Machine-learning estimates, not calculations

surrogate r²SCAN+rVV10 gives I4/mmm Pt2Si(100) on Pnnm PtGe2(101) a work of separation of 2.35 J/m².